Estimated by a model fitted to DFT

rock-salt MgO, one Ca atom in place of a host Mg atom adjacent to interstitial Li
functional: estimated HSE06
binding energy (positive if they attract) (Ca_Mg(0) + Li_i(+1) → Ca_Mg–Li_i(+1)): -0.03 eV

rhombohedral LaAlO3 in R-3c, C on O's site next to interstitial Mn
functional: surrogate HSE06
binding energy (positive if they attract) (Fermi level at the conduction band's bottom): 0.29 eV

tetragonal SnO, V_O defect next to Nb at a site normally held by Sn
functional: ML-HSE06
stabilization energy of the pair in Nb_Sn(+1) + v_O(0) → Nb_Sn–v_O(+1): 0.05 eV

rutile SnO2 in P42/mnm, Be_Sn-Sr_Sn complex
functional: surrogate HSE06
neutral-state association energy: 2.21 eV

h-BN in P63/mmc, P_B-Sr_B complex
functional: ML-estimated HSE06
stabilization energy of the pair in P_B(0) + Sr_B(-1) → P_B–Sr_B(-1): 1.16 eV

alpha-Al2O3 in R-3c, Mg on Al's site next to interstitial Li
functional: surrogate HSE06
binding energy evaluated at the valence band's top: 0.02 eV

monoclinic HfO2 in P21/c, complex of a missing O atom and a Li interstitial
functional: ML-estimated HSE06
binding energy (positive if they attract) (v_O(+2) + Li_i(+1) → v_O–Li_i(+3)): -0.17 eV

w-AlN, extra Cl atom between lattice sites and Zn on the Al sublattice side by side
functional: ML-predicted HSE06
binding energy (attraction positive) for Zn_Al(-1) + Cl_i(-1) → Zn_Al–Cl_i(-2): -0.08 eV

sinoite (Si2N2O), substitutional Cl on the O site with Mg occupying one Si site as its nearest neighbour
functional: surrogate HSE06
binding energy associated with Cl_O(+1) + Mg_Si(-2) → Cl_O–Mg_Si(-1): 2.49 eV

wurtzite ZnO in P63mc, complex of a carbon atom at an interstitial site and interstitial potassium
functional: surrogate HSE06
charge-neutral pair binding energy: 0.38 eV

α-quartz SiO2, Li atom occupying a Si site next to a Zr_Si substitution
functional: surrogate HSE06
binding energy in the neutral charge state: 1.69 eV

bixbyite Sc2O3, complex of S at an O site and substitutional Ta on the Sc sublattice
functional: ML-estimated HSE06
pair binding energy (S_O(0) + Ta_Sc(-1) → S_O–Ta_Sc(-1)): 0.86 eV